monolayer PbI₂ in contact with TiN(100); ML-r2SCAN+rVV10; unrelaxed work of separation W_sep 0.40 J/m²
monolayer BiOBr in contact with IrO₂(110); ML-r2SCAN+rVV10; unrelaxed work of separation W_sep 0.74 J/m²
monolayer Bi2Te3 on Tl(10-10); ML-r2SCAN+rVV10; unrelaxed work of separation W_sep 0.45 J/m²
monolayer HfSe₂ in contact with Sc(0001); ML-r2SCAN+rVV10; unrelaxed work of separation W_sep 2.12 J/m²
monolayer SnO in contact with Au(111); ML-r2SCAN+rVV10; unrelaxed work of separation W_sep 1.12 J/m²
monolayer SnSe₂ in contact with Co(0001); ML-r2SCAN+rVV10; unrelaxed work of separation W_sep 3.30 J/m²
monolayer SnO in contact with Ir(111); ML-r2SCAN+rVV10; unrelaxed work of separation W_sep 2.23 J/m²
monolayer BiOI on Tl(10-10); ML-r2SCAN+rVV10; unrelaxed work of separation W_sep 0.32 J/m²